Task: estimate the ML-r2SCAN meta-GGA result for Co2PtCu2 [P63/m, no. 176].
Answer: lowest Drude plasma frequency 4.66 eV

Task: estimate the ML-r²SCAN shifted to the HSE06 gap + SOC result for Se3S [P3121, no. 152].
Answer: estimated offset of the absorption onset above the band gap 0.149 eV